Estimates for ideal, clean interfaces

At the ML-estimated r2SCAN+rVV10 level, AgMg(110) bonded to ZrC(001) (remark: this method has passed no lab check, and failed one on pairs that react) shows a work of separation of 1.6 J m⁻².
At the ML-estimated r2SCAN+rVV10 level, a film of ScAl3C3(0001) [P63/mmc] on AlInAs2(112) [P-4m2] [zincblende (110)] shows a work of separation of 1.9 J m⁻².
At the ML-estimated r2SCAN+rVV10 level, Tl(0001) bonded to Ta3N5(110) (remark: this method failed its lab check) shows a work of separation of 0.8 J m⁻².
According to ML-estimated r2SCAN+rVV10, Cu(001) bonded to NiGe(210) (remark: this method has passed no lab check, and failed one on pairs that react) has a work of separation of 2.6 J m⁻².